Properties predicted by machine learning for known or invented materials.

Q: What does ML-r2SCAN+rVV10 give for TlIn₃P₄ (space group P-43m, no. 215)?
A: The effective hole mass is 0.49 m₀.

Task: estimate the ML-r²SCAN result for TbIn₃O₆ (space group C2/c, no. 15).
Answer: effective hole mass 3.7 m₀

Task: estimate the ML-r2SCAN+rVV10 result for ScOI (space group C2/m).
Answer: effective hole mass 0.80 m₀

Q: What does ML-r²SCAN give for phenakite-type Li₂SeO₄?
A: The effective hole mass is 11.0 m₀.

Task: estimate the ML-r2SCAN+rVV10 result for CsNa2TlHfO4 (space group Ima2).
Answer: effective hole mass 3.6 m₀

Task: estimate the ML-r2SCAN+U result for Na₂AgCr₂O₈ (space group C2/m, no. 12).
Answer: effective hole mass 6.4 m₀

Task: estimate the ML-r²SCAN result for BaZn(SO₄)₂ (space group P-3, no. 147).
Answer: effective hole mass 3.4 m₀

Q: What does ML-r²SCAN give for ordered Ba₀.₂₅Ca₀.₇₅F₂ (space group Pm-3m, no. 221)?
A: The effective hole mass is 2.97 m₀.